{"compound": "interface of InGaSb (In fraction 0.3125) with InAlSb (In fraction 0.875), coherently strained to (001)-oriented GaSb", "method": "ML-HSE06 with spin–orbit coupling", "remark": "this method failed a lab check", "VBM of In0.3125Ga0.6875Sb relative to In0.875Al0.125Sb [eV]": -0.1}
{"compound": "In4S7Sr", "space_group": "Pmn2_1, #31", "system": "In_{Sr} center", "method": "ML-r2SCAN with HSE06 band edges", "remark": "further charges may be stable", "(0/1+) level relative to the valence band maximum [eV]": 1.5}
{"compound": "CuO48Sc15Y16", "space_group": "P-1, #2", "method": "ML-r2SCANh", "ΔHf [eV/atom]": -3.8}
{"compound": "melt-quenched amorphous Si0.71Sr0.22Mg0.07O1.374N0.224", "method": "ML-r2SCAN", "remark": "a learned potential made the glass", "formation energy per atom [eV/atom]": -2.7}
{"compound": "Sr2YReO6", "space_group": "P21/c", "method": "ML-HSE06", "predicted band gap Eg [eV]": 1.0}
{"compound": "Pa-3 PtAs2(110) on P21/c NdCuS2(001)", "method": "ML-r2SCAN+rVV10", "remark": "this method failed a lab check", "interface separation energy [J/m^2]": 1.0}
{"compound": "Al5Ta6", "space_group": "P3m1, #156", "method": "ML-r2SCAN", "remark": "without LO-TO splitting", "maximum zone-center phonon frequency (no LO-TO splitting) [cm⁻¹]": 424}
{"compound": "Nb5CrNi4", "space_group": "P4/mmm", "method": "ML-r2SCAN", "shear modulus G [GPa]": 50}
{"compound": "cubic Ca3SnO (110) on a tetragonal CdSnAs2 (110) substrate", "method": "ML-r2SCAN+rVV10", "remark": "this method failed a lab check", "interface separation energy [J/m^2]": 1.3}
{"compound": "GdKO12V4", "space_group": "P2_1, #4", "method": "ML-HSE06", "predicted band gap Eg [eV]": 4.3}
{"compound": "melt-quenched amorphous N47Si39H14 (ρ = 2.495 g/cm³)", "method": "ML-r2SCAN", "remark": "a learned potential made the glass", "total dielectric constant (electronic + ionic)": 7.1}
{"compound": "(221) Cu5Zn3 surface", "space_group": "Cmmm, #65", "method": "ML-r2SCAN", "work function φ [eV]": 4.8}